amorphous Si79Li10P11 oxide by ML-r2SCAN+rVV10 (remark: a learned potential made the glass) -> density 2.26 g/cm³
trigonal LaNi₂ in P3₁21, trigonal by ML-r2SCAN meta-GGA -> plasma frequency 2.07 eV
amorphous silver-germanium-tellurium (11 at.% Ag, 71 at.% Ge and 18 at.% Te) by ML-r2SCAN+rVV10 (remark: a learned potential made the glass) -> Young's modulus of elasticity 58 GPa
triclinic Sc₂BAsH₆F₆ in P1̄, triclinic by ML-r2SCAN+U -> mh* 3.7 mₑ